Surrogate-model predictions

Task: estimate the ML-predicted r2SCAN+rVV10 result for a Cu$_{3}$Au(111)/HfB$_{2}$(10$\bar{1}$1) junction.
Answer: work of interfacial separation 3.21 J/m2

Q: What does ML-predicted r2SCAN+rVV10 give for a LaNi$_{2}$(110)/Ag(110) junction?
A: The work of interfacial separation is 2.21 J/m2.

Task: estimate the ML-predicted r2SCAN+rVV10 result for a Be(10$\bar{1}$0)/hexagonal La(0001) junction.
Answer: work of interfacial separation 2.99 J/m2

Q: What does ML-predicted r2SCAN+rVV10 give for Fd-3m ZrMo2(111) on Fm-3m Mg2Ge(111) (remark: this method failed a lab check: work of separation)?
A: The work of interfacial separation is 2.55 J/m2.

Q: What does ML-predicted r2SCAN+rVV10 give for a Ni(111) coating on N-terminated TaN(10$\bar{1}$2) (tungsten carbide structure) (remark: this method has passed no lab check, and failed one on pairs that react)?
A: The work of separation (WoS) is 2.88 J/m2.

Task: estimate the ML-predicted r2SCAN+rVV10 result for a hexagonal Co(0001)/LuNiSb(110) junction (remark: this method failed a lab check: work of separation).
Answer: work of interfacial separation 2.89 J/m2

Task: estimate the ML-predicted r2SCAN+rVV10 result for a tetragonal PbTiO$_{3}$(100)/rhombohedral InSe(0001) junction.
Answer: work of interfacial separation 0.33 J/m2

Q: What does ML-predicted r2SCAN+rVV10 give for an Al(001) coating on NiSi(111) (MnP type) (remark: this method has passed no lab check, and failed one on pairs that react)?
A: The work of separation (WoS) is 2.73 J/m2.

Task: estimate the ML-predicted r2SCAN+rVV10 result for a GaF$_{3}$(01$\bar{1}$2)/Sr$_{3}$GeO(010) junction.
Answer: work of interfacial separation 2.32 J/m2

Task: estimate the ML-predicted r2SCAN+rVV10 result for a HfIr$_{3}$(110)/ScAl$_{3}$(110) junction.
Answer: work of interfacial separation 6.19 J/m2

Q: What does ML-predicted r2SCAN+rVV10 give for a Ta$_{5}$Ge$_{3}$(110)/ScAl$_{3}$(111) junction?
A: The work of interfacial separation is 3.37 J/m2.

Q: What does ML-predicted r2SCAN+rVV10 give for a LaSb(100)/BaZrN$_{2}$(001) junction (remark: this method failed a lab check: work of separation)?
A: The work of interfacial separation is 0.61 J/m2.

Task: estimate the ML-predicted r2SCAN+rVV10 result for an Y$_{2}$C(10$\bar{1}$4)/Zr$_{5}$Al$_{3}$C(10$\bar{1}$0) junction.
Answer: work of interfacial separation 2.1 J/m2

Task: estimate the ML-predicted r2SCAN+rVV10 result for a Na(111)/Pd$_{4}$Se(100) junction.
Answer: work of interfacial separation 1.95 J/m2

Task: estimate the ML-predicted r2SCAN+rVV10 result for an Y$_{2}$BiO$_{2}$(103)/Er(0001) junction.
Answer: work of interfacial separation 2.04 J/m2

Task: estimate the ML-predicted r2SCAN+rVV10 result for an Ag(110)/YIr$_{2}$(110) junction.
Answer: work of interfacial separation 2.8 J/m2

Q: What does ML-predicted r2SCAN+rVV10 give for a Ru(0001)/SrPd$_{2}$(111) junction?
A: The work of interfacial separation is 2.74 J/m2.

Task: estimate the ML-predicted r2SCAN+rVV10 result for a Co$_{2}$AlSi$_{2}$(01$\bar{1}$1)/NaCl(100) junction (remark: this method failed a lab check: work of separation).
Answer: work of interfacial separation 0.32 J/m2

Task: estimate the ML-predicted r2SCAN+rVV10 result for a TbMg(110)/PdS(110) junction (remark: this method failed a lab check: work of separation).
Answer: work of interfacial separation 3.12 J/m2

Q: What does ML-predicted r2SCAN+rVV10 give for a Ni(111)/Ti$_{3}$Al(0001) junction?
A: The work of interfacial separation is 4.99 J/m2.

Q: What does ML-predicted r2SCAN+rVV10 give for a NiSi$_{2}$(111)/ZrRu(100) junction?
A: The work of interfacial separation is 4.57 J/m2.

Q: What does ML-predicted r2SCAN+rVV10 give for a ThGe(100)/SrCuAs(0001) junction (remark: this method failed a lab check: work of separation)?
A: The work of interfacial separation is 0.74 J/m2.

Task: estimate the ML-predicted r2SCAN+rVV10 result for a Pd(111) coating on La$_{2}$SiO$_{5}$($\bar{1}$01) (X1 oxyorthosilicate type) (remark: this method failed a lab check: a work of adhesion's change between two substrates).
Answer: work of separation (WoS) 1.22 J/m2

Q: What does ML-predicted r2SCAN+rVV10 give for a CuAu(101) coating on C(001) (diamond structure) (remark: this method failed its lab check)?
A: The work of separation (WoS) is 2.36 J/m2.